Rough figures, taken from calculations and perturbed at random

We ran approximate HSE06 on silicon in place of one indium atom beside carbon replacing an oxygen atom in bixbyite In2O3 (remark: the host may rearrange around C_O–Si_In(+7); C_O–Si_In(+7) may not be converged; C_O–Si_In(+5) has rearranged away from the named sites; C_O–Si_In(+5) may not be converged) and found that its transition level above valence band (+7/+5) is 1.08 eV.
When Sn atom at an interstitial site in the +2 charge state in SiGe (F-43m) (ordered zinc-blende) is calculated with approximate r2SCAN (remark: In r2SCAN, at the highest saddle, a mostly empty level lies below the host's valence edge, so the defect may not quite hold this charge there; At the highest saddle the closed shell isn't the lowest electronic state), the migration barrier (in all three dimensions) is 1.91 eV.
When the Ge_Si-V_C complex in 4H-SiC is calculated with approximate HSE06, the binding energy (attraction positive) for Ge_Si(0) + v_C(+2) → Ge_Si–v_C(+2) is 0.88 eV.
We ran approximate r2SCAN on diffusing Al interstitials with charge +3 in BN (P63/mmc) (hexagonal) and found that its migration barrier (within the (0 0 1) plane) is 0.5 eV.
We ran approximate HSE06 on Ga on Hf's site in Hf0.5Zr0.5O2 in hafnia's polar orthorhombic form, with Hf and Zr in alternate (001) planes (remark: some electrons of Ga_Hf(-3) may be the host's own; the host may rearrange around Ga_Hf(-3)) and found that its -1/-3 thermodynamic level (from VBM) is 4.98 eV.
When C on N's site next to Fe on Ga's site in wurtzite GaN is calculated with approximate HSE06, the CBM-referenced depth of ε(0/-1) is 1.62 eV.
When the Ge_Si-S_O pair in α-quartz SiO2 is calculated with approximate HSE06, the binding energy (positive if they attract) (Ge_Si(0) + S_O(+1) → Ge_Si–S_O(+1)) is 0.6 eV.
We ran approximate HSE06 on the C_O-Zn_Al complex in alpha-Al2O3 (R-3c) (remark: C_O–Zn_Al(+3) has rearranged away from the named sites; C_O(+4) may not be converged) and found that its fixed-charge binding energy for C_O(+4) + Zn_Al(-1) → C_O–Zn_Al(+3) is 3.39 eV.